Surrogate-model predictions for materials that may not exist.

[ML-r2SCAN with HSE06 band edges] HfMgN₂ (I4₁/amd, tetragonal), Ca on the Hf site, in the growth environment that most promotes this defect (remark: further charges may be stable): formation energy with the Fermi level at midgap = 2.15 eV
[ML-r2SCAN+rVV10 with HSE06 band edges] Sc2S3 (Fddd), S vacancy, in the growth that favours it most (remark: further charges may be stable): formation energy with the Fermi level at midgap = 0.68 eV
[ML-r2SCAN with HSE06 band edges] magnesium antimonide (Mg₃Sb₂) (C2/m, monoclinic), Sb-on-Mg antisite defect, in the growth environment that most promotes this defect (remark: further charges may be stable): formation energy with the Fermi level at midgap = 1.39 eV
[ML-r2SCAN+rVV10 with HSE06 band edges] Al₂Ba₃P₄ (C2/c, monoclinic), P self-interstitial, in the growth environment that most promotes this defect (remark: further charges may be stable): formation energy with the Fermi level at midgap = 1.08 eV
[an ML model of the study of a defect (r2SCAN, against HSE06's band edges, with one trapped carrier's self-interaction removed)] Mo₅Bi₁₄O₃₆ (C2, monoclinic), interstitial H (remark: further charges may be stable): defect formation enthalpy at mid-gap E_F under the growth conditions most favourable to the defect = 0.15 eV
[ML-r2SCAN+rVV10 with HSE06 band edges] TaLi₂KSe₄ (Ama2, orthorhombic), K-on-Li antisite defect, in the growth environment that most promotes this defect (remark: further charges may be stable): formation energy with the Fermi level at midgap = 0.76 eV
[ML-r2SCAN with HSE06 band edges] MgZn7Se8 (F-43m), Au on Zn's site, in the growth that favours it most (remark: further charges may be stable): formation energy with the Fermi level at midgap = 0.84 eV
[an ML model of the study of a defect (r2SCAN, against HSE06's band edges, with one trapped carrier's self-interaction removed)] alpha-W₂La₂O₉, interstitial Zn (remark: further charges may be stable): defect formation enthalpy at mid-gap E_F under the growth conditions most favourable to the defect = -1.02 eV
[ML-r2SCAN+rVV10 with HSE06 band edges] Ca₂SrS₃ (P3̄m1, trigonal), Ni on the Sr site, in the growth environment that most promotes this defect (remark: further charges may be stable): formation energy with the Fermi level at midgap = 1.29 eV
[an ML model of the study of a defect (r2SCAN+rVV10, against HSE06's band edges)] PbPr2Ge2S8 (Cc), interstitial Cl (remark: further charges may be stable): defect formation enthalpy at mid-gap E_F under the growth conditions most favourable to the defect = 1.38 eV
[ML-r2SCAN+rVV10 with HSE06 band edges] TiCa₂S₄ (P2₁/m, monoclinic), Ti self-interstitial, in the growth environment that most promotes this defect (remark: further charges may be stable): formation energy with the Fermi level at midgap = 1.86 eV
[ML-r2SCAN with HSE06 band edges] ordered Ga₀.₅Al₀.₅P (R3m, rhombohedral), Si on the Al site, in the growth environment that most promotes this defect (remark: further charges may be stable): formation energy with the Fermi level at midgap = 0.01 eV
[ML-r2SCAN with HSE06 band edges] TiGaYO₅ (Pbam, orthorhombic), Ti self-interstitial, in the growth environment that most promotes this defect (remark: further charges may be stable): formation energy with the Fermi level at midgap = -0.09 eV
[ML-r2SCAN with HSE06 band edges] Zn3BeSe4 (I-42m), Li on Be's site, in the growth that favours it most (remark: further charges may be stable): formation energy with the Fermi level at midgap = -0.19 eV
[ML-r2SCAN+rVV10 with HSE06 band edges] Mo₂OS₃ (P6̄m2, hexagonal), S vacancy defect, in the growth environment that most promotes this defect (remark: further charges may be stable): formation energy with the Fermi level at midgap = 1.72 eV